Approximate values from a learned model (not first-principles results):

When zincblende scandium monophosphide is calculated with ML-r2SCAN+rVV10, the mean electron effective mass is 0.79 electron masses.

We ran ML-r2SCAN+rVV10 on Tl₂LaS₄ (space group Pbca, No. 61) and found that its mean electron effective mass is 0.76 electron masses.

We ran ML-r2SCAN+rVV10 on Cs4LaAc3S8 (space group R-3m) and found that its mean electron effective mass is 0.59 electron masses.

We ran ML-r2SCAN+rVV10 on ordered Cs₀.₅Li₀.₅I (space group Pmn2₁, No. 31) and found that its mean electron effective mass is 0.38 electron masses.

When LaGeO₃Cl (space group C2/m, No. 12) is calculated with ML-r²SCAN, the mean electron effective mass is 0.70 electron masses.

We ran ML-r²SCAN on Ag₂TeSeS₂ (space group Cc, No. 9) and found that its mean electron effective mass is 0.59 electron masses.

We ran ML-r²SCAN on K₂Ge(IO₃)₆ (space group R3̄, No. 148) and found that its mean electron effective mass is 1.40 electron masses.

When CaBi₂Te₄PbS (space group P3̄m1, No. 164) is calculated with ML-r2SCAN+rVV10, the mean electron effective mass is 0.209 electron masses.

We ran ML-r2SCAN+U on MgMnInO₄ (space group P4₁22, No. 91) and found that its mean electron effective mass is 3.1 electron masses.

We ran ML-HSE06 with spin-orbit coupling where it matters, over all directions on Ba2Na9SrLi3Bi6 (space group P63/mcm) (carriers: electrons) and found that its mean electron effective mass is 0.124 electron masses.

We ran ML-r²SCAN on MgSO₃ (magnesium sulphite) (space group P2₁/m, No. 11) and found that its mean electron effective mass is 1.44 electron masses.

We ran ML-r2SCAN+rVV10 on MgBeSb4 (space group F222) and found that its mean electron effective mass is 0.274 electron masses.